ML estimates for materials that may not exist (not simulated directly).

1. Cs4Ac2CuF13 [C2]: ML-DFT-r2SCAN energy of cohesion 4.6 eV per atom